Estimates, from a fitted model

compound | ML-estimated v_T [km s⁻¹]
InN0.9O0.1 = 2.89
Zn0.74Fe0.18Cu0.032Ca0.048Al1.99O4 = 4.81
NiFe2Te4 = 1.90
AlVTe3 = 1.85
Sr3Gd4H6O12 = 2.68
K3SbTe4 = 1.14
YSiF = 3.53
TiN0.5432C0.0168 = 4.68
Pd0.4Ni0.6 = 2.55
Ge3MnTe4 = 1.95